We used a machine-learned model to estimate what the named method would give for every value below; these are not calculations or measurements. Some random noise has been added.

In this work, the segregation energy for nitrogen on the Si sublattice at the buried interface of SrGe-covered Si(110) (remark: an idealized interface) at the ML-predicted r²SCAN level is -2.5 eV.
[ML-predicted HSE06] The E_bind (positive if bound) for neutral pair from neutral constituents for Au on Ge's site next to interstitial W in diamond-cubic Ge (Fd-3m) is 1.9 eV.
With the ML-predicted r²SCAN functional, the interface segregation energy for selenium on the Ge sublattice at the interface that Ge(100) forms with Ir (remark: an idealized interface) works out to -2.3 eV.
The association energy (positive means attraction) for neutral defects obtained with ML-predicted HSE06 for the Nᵢ-Oᵢ complex in cubic Y₂O₃ is 2.1 eV.
